Compound  Symmetry  Method  E_form [eV per atom]
CsRbWSe4 (cesium rubidium tungsten selenide)  No. 11  ML-r2SCAN+rVV10  -1.01
TiNbB2Co4  No. 123  ML-DFT (r2SCAN)  -0.41